Machine-learning estimates, not calculations

We ran ML-predicted DFT-HSE06 on Sn on Si's site next to interstitial O in 4H-SiC [P63mc] and found that its complex binding energy for neutral defects (energy cost of separating the pair) is -0.11 eV.
When tin incorporated on the aluminum sublattice adjacent to niobium incorporated on the aluminum sublattice in sapphire (Al₂O₃) is calculated with ML-predicted DFT-HSE06 (remark: shallow levels aren't counted), the charge-state transition level (1+/2+) referenced to the VBM is 4.41 eV.
When yttrium incorporated on the gallium sublattice adjacent to molybdenum incorporated on the gallium sublattice in hexagonal GaN is calculated with ML-DFT-HSE06, the complex binding energy for neutral defects (energy cost of separating the pair) is 0.17 eV.
We ran surrogate DFT-r2SCAN on interstitial palladium (Pdᵢ) diffusion in rhombohedral TaLiO₃ (charge state 0) and found that its migration barrier is 0.8 eV.